Surrogate-model predictions for real and hypothetical materials.

[ML-DFT (r2SCAN)] BaSn₂O₆(112̄0) surface [P3̄1m], from the bulk band edges: ionization potential = 7.02 eV
[ML-hybrid DFT (HSE06)] Zr₂ScSb₂Br₂O₆F₇(0001) surface [P3̄m1], from the bulk band edges: ionization potential = 8.41 eV